Output of a DFT surrogate for possibly hypothetical materials (not first-principles results).

With ML-DFT (r2SCAN), we obtain for Am₃Cu₂Au₅ (C2/m, monoclinic) a density ρ of 14.5 g cm⁻³.
Calculations on CeTi₃O₈ (P-1, triclinic) with ML-DFT (r2SCAN) yield a density ρ of 4.90 g cm⁻³.
Calculations on ZrSiAl (Imma, orthorhombic) with ML-DFT (r2SCAN) yield a density ρ of 4.74 g cm⁻³.
Calculations on ZnAg2Ge (P4/mmm) with ML-DFT (r2SCAN) yield a density ρ of 8.80 g cm⁻³.